Machine-learning estimates, not calculations

crystal, functional, interface separation energy [J/m^2]
orthorhombic AlGaN2(110) [wurtzite (10-10)] with a rhombohedral B6As(01-12) overlayer, ML-r2SCAN+rVV10, 2.9